Ba-Rh-Ir-Ga compound Ba₂RhIrGa₂ (space group P-4m2); ML-r²SCAN+rVV10; ratio of bulk modulus to shear modulus: 1.6
LiMnP2O7 (space group P21); ML-r²SCAN+U; ratio of bulk modulus to shear modulus: 1.6
Ag₈Ca₄Sr₃BaAs₈ (space group P2₁); ML-DFT (r2SCAN); ratio of bulk modulus to shear modulus: 1.8
platinum arsenide Pt₂As (space group P-62m); ML-DFT (r2SCAN); ratio of bulk modulus to shear modulus: 8.0
Ta-Nb-Zn-Ga compound Ta₄Nb₈ZnGa₇ (space group P4/mbm); ML-DFT (r2SCAN); ratio of bulk modulus to shear modulus: 1.7
Mn₃PSe₂ (space group Immm); ML-DFT (r2SCAN); ratio of bulk modulus to shear modulus: 1.8
tantalum titanium germanide TaTi₃Ge₂ (space group Fmm2); ML-DFT (r2SCAN); ratio of bulk modulus to shear modulus: 1.5
Pd-Pt-Cu compound PdPt₃Cu₂ (space group P-3m1); ML-DFT (r2SCAN); ratio of bulk modulus to shear modulus: 3.0